Calculated results with some random noise added

Crystal	Space group	Case	Theory	Remark	Result
hexagonal zinc monoxide	P63mc	hydrogen diffusing interstitially, wurtzite, singly positive	approximate r2SCAN meta-GGA	-	three-dimensional migration energy 0.96 eV
cubic elemental silicon	Fd-3m	bromine diffusing interstitially, diamond-cubic, singly positive	approximate HSE06 hybrid DFT	The program warned of excitonic_instability at the lowest form or on the highest hop, so an electronic state may not be the lowest; At the highest saddle the closed shell isn't the lowest electronic state; If the spin changes on the way, to 2 unpaired electrons, the barrier in r2SCAN in the smaller cell could be as low as 1.60 eV	three-dimensional migration energy 1.91 eV
AlAs	F-43m	Co migration by the interstitial mechanism, zinc-blende, charge +1, unpaired electrons: 2	approximate r2SCAN meta-GGA	-	three-dimensional migration energy 0.13 eV
cubic titanium(III) nitride	Fm-3m	migration of the In_Ti–V_Ti pair, rock-salt	approximate r2SCAN meta-GGA	-	three-dimensional migration energy 3.3 eV
hexagonal titanium	P63/mmc	migration of the Cr_Ti–V_Ti pair, hcp	approximate r2SCAN meta-GGA	-	migration barrier within the (0 0 1) plane 0.7 eV
orthorhombic hafnium(IV) oxide	Pca21	titanium diffusing interstitially, polar orthorhombic, doubly positive, unpaired electrons: 2	approximate HSE06 hybrid DFT	r2SCAN's barrier changed by +0.40 eV from the smaller supercell to the larger, so it may not be converged in the cell's size; If the spin changes on the way, to 0 unpaired electrons, the barrier in r2SCAN could be as low as 2.57 eV	migration energy along [0 0 1] 3.02 eV
rhombohedral aluminum(III) oxide	R-3c	fluorine diffusing interstitially, corundum, singly positive	approximate r2SCAN meta-GGA	At the highest saddle the closed shell isn't the lowest electronic state	migration barrier within the (0 0 1) plane 1.78 eV
cubic cadmium(II) telluride	F-43m	arsenic diffusing interstitially, zinc-blende, singly positive	approximate r2SCAN meta-GGA	-	three-dimensional migration energy 0.12 eV
orthorhombic disilicon dinitride oxide	Cmc21	cobalt diffusing interstitially, orthorhombic, net charge 0, unpaired electrons: 1	approximate r2SCAN meta-GGA	-	migration energy along [0 0 1] 1.06 eV
cubic boron nitride	F-43m	tin diffusing interstitially, zinc-blende, doubly positive	approximate r2SCAN meta-GGA	-	three-dimensional migration energy 7.57 eV
monoclinic gallium sesquioxide	C2/m	migration of the Ti_Ga–V_Ga pair, β-phase, doubly negative	approximate r2SCAN meta-GGA	-	migration energy along [0 1 0] 2.58 eV
cubic cobalt disilicide	Fm-3m	fluorine diffusing interstitially, fluorite-type	approximate r2SCAN meta-GGA	The final single points moved r2SCAN's barrier by -0.30 eV, so it depends on the k-points, or on which electronic state a run finds	three-dimensional migration energy 1.73 eV
cubic tantalum(IV) carbide	Fm-3m	migration of the In_Ta–V_Ta pair, rock-salt	approximate r2SCAN meta-GGA	-	three-dimensional migration energy 5.42 eV
hexagonal gallium mononitride	P63mc	migration of the Ge_Ga–V_Ga pair, wurtzite, doubly negative	approximate r2SCAN meta-GGA	-	migration barrier within the (0 0 1) plane 2.35 eV
MoS2	P63/mmc	Si migration by the interstitial mechanism, bulk 2H, charge 0	approximate r2SCAN meta-GGA	-	migration barrier within the (0 0 1) plane 0.57 eV
cubic nickel	Fm-3m	migration of the Si_Ni–V_Ni pair, fcc	approximate r2SCAN meta-GGA	-	three-dimensional migration energy 0.81 eV
trigonal lanthanum sesquioxide	P-3m1	ruthenium diffusing interstitially, hexagonal, doubly positive	approximate HSE06 hybrid DFT	If the spin changes on the way, to 2 unpaired electrons, the barrier in r2SCAN could be as low as 2.71 eV; If the spin changes on the way, to 2 unpaired electrons, the barrier in HSE06 could be as low as 2.69 eV	migration barrier within the (0 0 1) plane 3.28 eV
cubic carborundum	F-43m	cobalt diffusing interstitially, 3C, singly positive, unpaired electrons: 2	approximate r2SCAN meta-GGA	-	three-dimensional migration energy 2.27 eV
hexagonal beryllium monoxide	P63mc	migration of the Cl_O–V_O pair, wurtzite, triply positive	approximate HSE06 hybrid DFT	The guest and the vacancy have formal charges of one sign, so they may repel, and be kept together only by the definition	migration barrier within the (0 0 1) plane 2.32 eV
cubic magnesium monoxide	Fm-3m	phosphorus diffusing interstitially, rock-salt, triply positive	approximate HSE06 hybrid DFT	-	three-dimensional migration energy 1.64 eV
cubic zinc monoselenide	F-43m	migration of the Na_Zn–V_Zn pair, zinc-blende, triply negative	approximate r2SCAN meta-GGA	The guest and the vacancy have formal charges of one sign, so they may repel, and be kept together only by the definition; In r2SCAN a form with the empty site further from the guest, or the host further rearranged, lies up to 0.2 eV below the lowest compact form; The r2SCAN search in 128 sites also met a path whose top is at only about 1.0 eV	three-dimensional migration energy 1.23 eV
tetragonal tin(IV) oxide	P42/mnm	magnesium diffusing interstitially, rutile, doubly positive	approximate HSE06 hybrid DFT	-	migration energy along [0 0 1] 0.35 eV
cubic ordered Si0.5Ge0.5	F-43m	hafnium diffusing interstitially, ordered zinc-blende, net charge 0, unpaired electrons: 2	approximate r2SCAN meta-GGA	If the spin changes on the way, to 0 unpaired electrons, the barrier in HSE06 could be as low as 1.75 eV	three-dimensional migration energy 1.94 eV
cubic calcium difluoride	Fm-3m	zinc diffusing interstitially, fluorite-type, net charge 0	approximate r2SCAN meta-GGA	-	three-dimensional migration energy 1.58 eV